Estimates, from a fitted model

# ML-estimated E_g [eV]; ML-estimated incompressibility [gigapascals]; ML-estimated thermal conductivity [W/(m K)]
SiO1.84Se0.16, 6.19 44 4.4
P4/mmm Bi2Sm0.4Gd0.6O4Cl, 2.33 74 1.7
Sr2FeS0.8Te0.2O6, 2.38 100 2.2
Ca12Te2Pb3O24, 3.08 120 2.2
Bi2Se1.44Te1.56, 0.22 41 1.1
Ga5Si0.06Ge0.94Pb4S12, 2.35 38 0.79
CsTb7Se11, 1.59 50 1.1
Cs0.2K0.8CoHgS3, 1.59 29 0.75
Pna2_1 AsIrO5Rb, 1.41 61 2.2
I-42m Zn0.64Mn0.36Ga2Se4, 2.35 48 2.3
RbK0.95Cs0.05S, 2.94 20 1.2
Hg0.05Mn3.95Ta2S9, 1.44 56 2.0
P1.9As0.1Rh, 0.92 180 20
InHg4As1.35Br4.65, 2.18 22 0.35
YbTiAlPb2O7, 3.02 90 1.8
INiO2Sc, 2.39 54 4.1